Rough figures, taken from calculations and perturbed at random.

When the tetragonal silver gallium selenide (110)/tetragonal scandium vanadate (101) heterojunction is treated with approximate r2SCAN+rVV10 with HSE06 band edges, the conduction band discontinuity ΔEc (positive if higher in AgGaSe2) is -0.28 eV.
Turning to a pair made of a substitutional bismuth dopant and a substitutional bismuth dopant in Si, the approximate HSE06 hybrid DFT (+2/+1) CTL below the CBM amounts to 0.2 eV.
Checked the approximate r2SCAN meta-GGA metastable (+2/+1) CTL above the VBM for Ga on Zn's site next to a vacancy of O in InGaZnO4 (P2/m, an ordered alloy) and got 1.00 eV.
If you need the shift of the VBO and CBO (In0.25Ga0.75As − GaAs) for boron substituted for gallium or indium at the interface between In0.25Ga0.75As and the GaAs(001) substrate (1.56×10¹⁴/cm²), approximate r2SCAN meta-GGA gives 0.0 eV.
This section concerns a pair made of hydrogen in an interstitial position and a missing zinc atom in cubic ZnS (remark: the host may rearrange around v_Zn–H_i(+1)), whose metastable (+1/0) CTL above the VBM in approximate HSE06 hybrid DFT is 0.48 eV.
For a system consisting of diffusion of ruthenium-site germanium via ruthenium vacancies in Ru, the approximate r2SCAN meta-GGA Arrhenius activation energy for diffusion is 4.04 eV.
